Predictions of a model fitted to DFT for materials that may not exist (not first-principles results)

Formula & Symmetry & System & Functional & Remark & Result \\
\hline
melt-quenched amorphous Ge–Sb–Te (35 at.% Ge, 34 at.% Sb and 31 at.% Te) & - & - & ML-r²SCAN & a learned potential made the glass & DC dielectric constant 37.9 \\
InAgSrBaN2H2 & Pmna, no. 53 & - & ML-r²SCAN & - & bulk modulus B_0 55 GPa \\
AlIn2N3 & Imm2, no. 44 & - & ML-r2SCAN+rVV10 & without LO-TO splitting & highest-frequency Γ mode without LO–TO splitting 684 cm-1 \\
YB12 on Ge(001) & - & - & ML-r2SCAN with HSE06 band edges & this method failed a lab check & electron Schottky barrier 0.49 eV \\
MoO3 & P21/m, no. 11 & molybdenum-site niobium & ML-r2SCAN+rVV10 with HSE06 band edges & further charges may be stable & acceptor level (0/-) above E_v 1.54 eV \\
C15H16Br4S2Sn & C2/c & - & ML-r2SCAN+rVV10 & - & effective mass of electrons 2.28 m₀ \\
SrBa2Sb2 & P-3m1, no. 164 & - & ML-r2SCAN+rVV10 & without LO-TO splitting & highest-frequency Γ mode without LO–TO splitting 121 cm-1 \\
GaInMgCa & Cmc21, no. 36 & - & ML-r²SCAN & - & ΔE_f -0.40 eV atom⁻¹ \\
Ni2CaP2 & P4/nmm, no. 129 & (001) face & ML-r²SCAN & - & Cl adsorption energy (r2SCAN) -2.11 eV \\
WTa2AlLiO10 & P-421m, no. 113 & - & ML-r2SCANh & - & ΔE_f -2.87 eV atom⁻¹ \\
barium fluoride (111) [Fm-3m]/lead telluride (100) [Fm-3m] heterostructure & - & - & ML-r2SCAN+rVV10 with HSE06 band edges & - & valence band offset (BaF2 relative to PbTe) -4.90 eV \\
U2CdBa3S9 & P-3m1, no. 164 & - & ML-HSE06 & - & estimated VBM–CBM gap 2.08 eV \\
amorphous Co73Nb16B11 & - & - & ML-r²SCAN & a learned potential made the glass; the modulus is about 15% above a fully relaxed glass's & Young's modulus 165 GPa \\
melt-quenched amorphous ZrKON (33.1 at.% Zr, 4.5 at.% K, 50.6 at.% O and 11.9 at.% N) & - & - & ML-r²SCAN & a learned potential made the glass & DC dielectric constant 23.6 \\
NbPO5 & C2, no. 5 & vacant oxygen site & ML-HSE06 & further charges may be stable & donor level (+/0) above E_v 3.87 eV \\
C49 TiGe2 & - & (021) face & ML-RPBE & - & RPBE ΔE_ads(*O) -0.65 eV \\
melt-quenched amorphous gallium silicon oxide (Si/(Ga+Si) = 0.49) & - & - & ML-r²SCAN & a learned potential made the glass & DC dielectric constant 6.68 \\
nickel(001) in contact with lanthanum oxybromide (001) & - & - & ML-r2SCAN+rVV10 with HSE06 band edges & - & electron Schottky barrier 1.42 eV \\
melt-quenched amorphous zinc tin zirconium oxide (Sn/(Zn+Sn+Zr) = 0.2, Zr/(Zn+Sn+Zr) = 0.15) & - & - & ML-r²SCAN & a learned potential made the glass & DC dielectric constant 15.7 \\
monoclinic CsH2PO4 & P21/m, no. 11 & (10-2) face & ML-r²SCAN & - & IP 6.42 eV \\
Pa-3 SrN2O6(100) on Fd-3m Si(111) & - & - & ML-r2SCAN+rVV10 with HSE06 band edges & - & valence band offset (SrN2O6 relative to Si) -4.52 eV \\
USrK4Si4O14 & P-4n2, no. 118 & - & ML-r²SCAN & - & estimated VBM–CBM gap 2.44 eV \\
Zn2In & P63/mmc, no. 194 & - & ML-r²SCAN & - & average linear thermal expansivity at T = 300 K 23.9 ×10⁻⁶ K⁻¹ \\
WF5 & C2/c, no. 15 & - & ML-r2SCAN+U+rVV10 and HSE06 & - & static dielectric constant ε_0 5.51 \\